YMg4Ag (Pmma) / ML-r²SCAN / reflectance at a wavelength of 650 nm 71.7 %
Y6Ge2Te3Se (C2/m) / ML-r2SCAN+rVV10 / reflectance at a wavelength of 650 nm 35.1 %
Mn2AsTe (Pna21) / ML-r²SCAN / reflectance at a wavelength of 650 nm 28.9 %
Zr5Sb3 (P63/mcm) / ML-r²SCAN / reflectance at a wavelength of 650 nm 54.6 %